Surrogate-model predictions

According to estimated r2SCAN+rVV10, Mo5Si3(110) [I4/mcm] on top of TbHg(100) [Pm-3m] has a work of separation of 3.32 J/m².